Estimates for ideal, clean interfaces

compound & functional & remark & work of separation per unit area [J/m²] \\
\hline
Pnma Ca3SiO(100) on C2/m MgV2O6(001) & ML-r²SCAN+rVV10 & - & 1.9 \\
R-3m KSmS2(10-14) on P21/c NdSe2(100) & ML-r²SCAN+rVV10 & - & 1 \\
TiH$_2$ (101) covered by CuAl (10-1) & ML-r²SCAN+rVV10 & - & 1.9 \\
TiSi$_2$ (010) [Cmcm] covered by ZrSi (010) & ML-r²SCAN+rVV10 & - & 3 \\
NbAs$_2$ (001) covered by Th (100) & ML-r²SCAN+rVV10 & - & 3.3 \\
tetragonal HfO$_2$ (001) covered by ZrH$_2$ (112) & ML-r²SCAN+rVV10 & this method failed a lab check: work of separation & 1.7 \\
PbTe (111) covered by Th$_2$N$_2$Te (101) & ML-r²SCAN+rVV10 & - & 0.8 \\
LiI (100) covered by La$_2$O$_2$S (0001) & ML-r²SCAN+rVV10 & - & 0.5 \\
LuRh$_2$ (110) covered by fcc Co (110) & ML-r²SCAN+rVV10 & - & 3.8 \\
I4/mmm WSi2(101) on R-3m NaInSe2(10-14) & ML-r²SCAN+rVV10 & this method failed a lab check: work of separation & 0.8 \\
Fe$_3$Al$_2$Si$_4$ (001) covered by Y$_3$Ge$_4$ (001) & ML-r²SCAN+rVV10 & - & 2.6 \\
Ba$_2$Nb$_5$O$_9$ (001) covered by NdS (100) & ML-r²SCAN+rVV10 & - & 2 \\
hexagonal GaN (11-20) covered by InF$_3$ (10-14) & ML-r²SCAN+rVV10 & - & 2 \\
cubic CuI (110) covered by AlSb (110) & ML-r²SCAN+rVV10 & - & 0.9 \\
YbPd (110) covered by YbIn (111) & ML-r²SCAN+rVV10 & - & 2.1 \\
Ti$_2$O (0001) covered by LaZn (100) & ML-r²SCAN+rVV10 & - & 3.1 \\